compound  symmetry  functional  absorptive part of the interband relative permittivity at 0.5 eV
Y$_3$Fe$_4$In$_2$  C2/m  ML-DFT-r2SCAN  59